# ML estimates (not first-principles results)

CaLaCuAg (F-43m) by ML-DFT (r2SCAN) → shear modulus G 19.1 GPa